Read every value below as a machine-learned estimate of what the stated method would give, not as a calculation or measurement. Some random noise has been added.

Next is the nearest-neighbour configuration of substitutional S on the O site and an interstitial W atom in bixbyite Y2O3, where ML-estimated HSE06 puts the binding energy (neutral pair relative to its separate neutral parts, positive if bound) at -0.10 eV.
The ML-estimated HSE06 prediction for the pair binding energy (neutral charge states, negative if unbound) of Bi at a site normally held by O adjacent to interstitial Zn in SiO2 (P3221) is 3.6 eV.
For a complex of the Si-on-O substitution and Cd on the Y sublattice at nearest-neighbour separation in Y2O3 (Ia-3), the ML-estimated HSE06 neutral-pair binding energy (positive when the pair is more stable than its separate neutral parts) is 1.9 eV.
In the case of an extra Au atom between lattice sites as a nearest neighbour of one F atom in place of a host N atom in wurtzite GaN, the binding energy (cost of moving the two defects far apart, all species neutral) from ML-estimated HSE06 is 3.0 eV.
Within the ML-estimated HSE06 approximation, the pair binding energy (neutral charge states, negative if unbound) for a complex of an extra Cl atom between lattice sites and O at an interstitial site at nearest-neighbour separation in GaAs (F-43m) takes the value about 0.6 eV.
Here the binding energy (cost of moving the two defects far apart, all species neutral) for interstitial Cr and the Ba_Ti substitutional defect side by side in TiO2 (P42/mnm) is given by ML-estimated HSE06 as about 4.52 eV.
In the ML-estimated HSE06 description of interstitial Nb directly beside one Mo atom in an interstitial position in ZnTe (F-43m), the neutral-pair binding energy (positive when the pair is more stable than its separate neutral parts) is 2.0 eV.
The ML-estimated HSE06 number for the complex binding energy (sum of the two neutral formation energies minus that of the neutral pair) of the defect formed when a single Te vacancy captures a single F adatom in monolayer MoTe2 is 2.48 eV.
In the case of Cd on the Ge sublattice adjacent to the S interstitial in rutile GeO2, the neutral-pair binding energy (positive when the pair is more stable than its separate neutral parts) from ML-estimated HSE06 is 3.13 eV.
